Surrogate-model predictions for real and hypothetical materials.

| crystal | method | unrelaxed work of separation [J/m²] |
|---|---|---|
| arsenene monolayer contacted by Hf(0001) | ML-r²SCAN+rVV10 | 3.5 |
| ZrSe3 monolayer contacted by 1T-TaS2 | ML-r²SCAN+rVV10 | 0.3 |